Rough figures, taken from calculations and perturbed at random

{"formula": "zinc-blende BAs", "sg": "F-43m", "case": "migration of the zinc interstitial, charge state +2", "xc": "approximate hybrid DFT (HSE06)", "migration barrier for 3D diffusion [eV]": 1.63}
{"formula": "WC-type TaN", "sg": "P-6m2", "case": "vacancy-mediated tungsten diffusion on the tantalum sublattice", "xc": "approximate DFT (r2SCAN)", "Em along [0 0 1] [eV]": 3.62}
{"formula": "tetragonal SrTiO3", "sg": "I4/mcm", "case": "migration of the chlorine interstitial, charge state +1", "xc": "approximate hybrid DFT (HSE06)", "migration barrier for 3D diffusion [eV]": 1.74}
{"formula": "hexagonal BN", "sg": "P63/mmc", "case": "migration of the nickel interstitial, charge state 0", "xc": "approximate DFT (r2SCAN)", "(0 0 1) in-plane migration barrier [eV]": 0.26}